Output of a DFT surrogate for materials that may not exist

HgGa4N4Se (space group #160) | ML-DFT-HSE06 | predicted least direct gap 1.2 eV